Rough figures, taken from calculations and perturbed at random

Q: What does approximate HSE06 give for a complex of F occupying one C site and a single Si vacancy at nearest-neighbour separation in 4H-SiC (remark: v_Si can rearrange into a lower defect)?
A: The binding energy evaluated at the valence band's top is 2.56 eV.